Machine-learning estimates for possibly hypothetical materials

ML-r2SCAN predicts that IrRh6Ni (space group Pma2) has an imaginary dielectric function ε2 (interband only) at 1.5 eV of 56.